Neither calculated nor measured, every value below is a machine-learned model's estimate of what the named method would find. Some random noise has been added.

With the ML-estimated HSE06 functional, the pair binding strength (energy by which the neutral pair lies below its separate neutral constituents) for a defect pair in Cu2O (Pn-3m) with Br on the O sublattice next to Ta at an interstitial site works out to -0.1 eV.
We report the ML-estimated HSE06 binding energy for a complex of Ni occupying one Si site and the Sc interstitial at nearest-neighbour separation in silicon (remark: all defects neutral) as 2.39 eV.
As for an adsorbed C atom paired with one Br atom in place of a host S atom at nearest-neighbour distance in monolayer WS2, the pair dissociation energy (energy needed to split the neutral pair into isolated neutral defects) with ML-estimated HSE06 comes out at about 1.55 eV.
In this work, the interfacial segregation energy for interstitial Nb at the boundary between Si(111) and a film of Sc5Si3 (remark: an idealized interface) at the ML-estimated r2SCAN level is -2.6 eV.
If ML-estimated r2SCAN is used for a single Mo interstitial at the interface of Si(110) with an overlayer of Lu (remark: an idealized interface), the resulting interfacial segregation energy (energy at the preferred interface site, taking the semiconductor interior as zero) is -2.07 eV.
Going by ML-estimated r2SCAN, the segregation energy (minimum dopant energy over interface sites minus its energy within the semiconductor) for the Ni_i defect at the plane of contact between Ti2Cu3 and Ge(001) (remark: an idealized interface) should be -2.41 eV.
When the Pt-on-Te substitution and a single Ag adatom in adjacent positions in the monolayer MoTe2 lattice (remark: all defects neutral) is treated with ML-estimated HSE06, the binding energy is 1.7 eV.
ML-estimated r2SCAN puts the interfacial dopant segregation energy for an interface between Nb and Si(001) containing Sb substituting for Si (remark: an idealized interface) at -0.9 eV.
The short answer is that the ML-estimated HSE06 incremental binding energy (separate cluster and interstitial minus the combined complex, all neutral) for an interstitial Pd atom held at a monovacancy with four Sb substituted in its first shell in silicon is 1.0 eV.
